Q: What does ML-r2SCAN+rVV10 with HSE06 band edges give for a film of P6$_{3}$/mmc Ti$_{2}$AlN(0001) on P6$_{3}$mc gallium nitride (0001)B, lattice match 3 (remark: this method failed a lab check)?
A: The electron injection barrier is 0.4 eV.

Q: What does ML-r2SCAN+rVV10 with HSE06 band edges give for Pm-3n V3Sn(100) on P63/mmc CaIn2P2(0001) (remark: this method failed a lab check)?
A: The electron injection barrier is 1.1 eV.